- tetragonal ZnAl$_2$S$_4$ [#121]: ML-DFT-r2SCAN static permittivity 7.5
- BaIn2S2O3 [C2/c]: ML-DFT-HSE06 static permittivity 11.5
- tetragonal ordered Sr$_{0.5}$Ca$_{0.5}$H$_2$ [#129]: ML-DFT-r2SCAN static permittivity 11.1
- monoclinic K$_3$SnSe$_3$ [#12]: ML-r2SCAN and r2SCAN+rVV10 static permittivity 8.5
- hexagonal B$_2$P$_2$O$_7$F$_2$ [#194]: ML-DFT-r2SCAN static permittivity 4.00
- LuBeScHfO6 [P21]: ML-DFT-r2SCAN static permittivity 19.5
- monoclinic La$_2$MnHfO$_6$ [#14]: ML-r2SCANh static permittivity 27.1
- orthorhombic ordered CdTe$_{0.25}$S$_{0.75}$ [#25]: ML-r2SCAN and r2SCAN+rVV10 static permittivity 9.7
- monoclinic PbSn$_4$O$_9$ [#5]: ML-DFT-r2SCAN static permittivity 23.4
- triclinic RuTe$_7$Se$_{32}$ [#1]: ML-r2SCAN and r2SCAN+rVV10 static permittivity 16.7
- monoclinic GeMoO$_5$ [#15]: ML-DFT-HSE06 static permittivity 22.9
- KTe2O(HPO4)(PO4) [P21/m]: ML-r2SCAN+U and HSE06 static permittivity 11.0
- monoclinic Fe$_2$Ta$_4$O$_{13}$ [#15]: ML-DFT-r2SCAN static permittivity 35.1
- orthorhombic AgLi$_3$(NH$_2$)$_4$ [#61]: ML-DFT-r2SCAN static permittivity 5.95
- Ce2O2(CN2) [P212121]: ML-r2SCAN and HSE06 static permittivity 16.6
- tetragonal NaKTe [#129]: ML-DFT-r2SCAN static permittivity 7.1
- monoclinic Ba(N$_3$)Cl [#11]: ML-r2SCAN and r2SCAN+rVV10 static permittivity 7.4
- triple perovskite Ba$_3$CoNb$_2$O$_9$: ML-r2SCAN+U and HSE06 static permittivity 40.2
- rhombohedral Al$_2$ScWO$_6$ [#148]: ML-r2SCAN+U and HSE06 static permittivity 12.1
- monoclinic Cd$_2$Si$_5$O$_{12}$ [#4]: ML-DFT-r2SCAN static permittivity 6.09
- cubic YIn$_{15}$N$_{16}$ [#217]: ML-r2SCANh static permittivity 12.7
- monoclinic Cs$_2$B$_2$S$_7$ [#15]: ML-r2SCAN and r2SCAN+rVV10 static permittivity 5.68
- triclinic RbNaGe$_6$As$_3$P$_3$ [#2]: ML-r2SCAN and r2SCAN+rVV10 static permittivity 11.9
- orthorhombic ZnCaMgBi$_2$ [#36]: ML-r2SCAN and r2SCAN+rVV10 static permittivity 24.7
- tetragonal FrK$_2$SiF$_7$ [#127]: ML-DFT-r2SCAN static permittivity 6.9
- monoclinic K$_3$CuP$_2$S$_7$ [#14]: ML-r2SCAN+rVV10, with PBEsol+U's ε∞ static permittivity 7.6
- CoCl2 [R-3m]: ML-r2SCAN+U+rVV10 and HSE06 static permittivity 5.58
- K2LiZrO4 [P21/m, #11]: ML-r2SCAN+U, with HSE06's ε∞ static permittivity 10.7
- orthorhombic Sn$_3$O$_3$N$_2$ [#63]: ML-DFT-r2SCAN static permittivity 11.6
- monoclinic YBiO$_4$ [#14]: ML-DFT-r2SCAN static permittivity 20.1
- LaCuSc4S8 [R3m, #160]: ML-DFT-r2SCAN static permittivity 15.9
- orthorhombic SrMoO$_4$ [#33]: ML-r2SCAN+U static permittivity 9.4